## Ba1 O2 Sr1 (R3̄m, #166), Hᵢ center
an ML model of the study of a defect (r2SCAN, against HSE06's band edges) results
remark: further charges may be stable
defect formation energy for a midgap Fermi level, minimized over the allowed atomic chemical potentials: 0.50 eV

## Lu1 O6 Y3 (Ia3̄, #206), F_O center, growth conditions most conducive to defect formation
ML-r2SCAN with HSE06 band edges results
remark: further charges may be stable
formation energy (EF = Eg/2): -1.47 eV

## Bi1 Li1 S2 (Pnma, #62), V_Li center, growth conditions most conducive to defect formation
ML-r2SCAN+rVV10 with HSE06 band edges results
remark: further charges may be stable
formation energy (EF = Eg/2): 0.47 eV

## Ca2SiO4 (P21/c), Na on Ca's site, in the growth that favours it most
ML-r2SCAN with HSE06 band edges results
remark: further charges may be stable
formation energy (EF = Eg/2): -0.79 eV

## aluminium arsenide (F4̄3m, #216), C_As center, growth conditions most conducive to defect formation
ML-r2SCAN with HSE06 band edges results
remark: further charges may be stable
formation energy (EF = Eg/2): 1.07 eV

## Ge1 O4 Ti1 (Cmmm, #65), Hᵢ center
an ML model of the study of a defect (r2SCAN, against HSE06's band edges, with one trapped carrier's self-interaction removed) results
remark: further charges may be stable
defect formation energy for a midgap Fermi level, minimized over the allowed atomic chemical potentials: -0.27 eV

## Bi1 Ca2 O6 V1 (Cmc2₁, #36), In_Ca center, growth conditions most conducive to defect formation
ML-r2SCAN with HSE06 band edges results
remark: further charges may be stable
formation energy (EF = Eg/2): 0.71 eV

## Ca4 P8 Sr1 (C2/m, #12), C_P center, growth conditions most conducive to defect formation
ML-r2SCAN with HSE06 band edges results
remark: further charges may be stable
formation energy (EF = Eg/2): 2.94 eV

## I1 Pr1 Te1 (Pmmn, #59), Asᵢ center
an ML model of the study of a defect (r2SCAN+rVV10, against HSE06's band edges) results
remark: further charges may be stable
defect formation energy for a midgap Fermi level, minimized over the allowed atomic chemical potentials: 1.98 eV

## La1 P1 S1 (Pnma, #62), Sb_S center, growth conditions most conducive to defect formation
ML-r2SCAN with HSE06 band edges results
remark: further charges may be stable
formation energy (EF = Eg/2): 1.54 eV

## Ba3 La2 N4 (C2/c, #15), V_Ba center, growth conditions most conducive to defect formation
ML-r2SCAN with HSE06 band edges results
remark: further charges may be stable
formation energy (EF = Eg/2): 2.26 eV

## Cd1 Hg1 Te2 (P4̄m2, #115), Hᵢ center
an ML model of the study of a defect (r2SCAN+rVV10, against HSE06's band edges) results
remark: further charges may be stable
defect formation energy for a midgap Fermi level, minimized over the allowed atomic chemical potentials: 1.42 eV

## digallium trisulfide (P6₃cm, #185), N_S center
an ML model of the study of a defect (r2SCAN, against HSE06's band edges) results
remark: further charges may be stable
defect formation energy for a midgap Fermi level, minimized over the allowed atomic chemical potentials: 1.42 eV

## bismuth orthophosphate (Ibca, #73), O_Bi center, growth conditions most conducive to defect formation
ML-r2SCAN+rVV10 with HSE06 band edges results
remark: further charges may be stable
formation energy (EF = Eg/2): 3.21 eV

## Al7 P5 Se3 (Pmc2₁, #26), Ge_P center
an ML model of the study of a defect (r2SCAN+rVV10, against HSE06's band edges, with one trapped carrier's self-interaction removed) results
remark: further charges may be stable
defect formation energy for a midgap Fermi level, minimized over the allowed atomic chemical potentials: 0.72 eV

## CdZnTe2 (P-4m2), Er on Cd's site, in the growth that favours it most
ML-r2SCAN+rVV10 with HSE06 band edges results
remark: further charges may be stable
formation energy (EF = Eg/2): 1.14 eV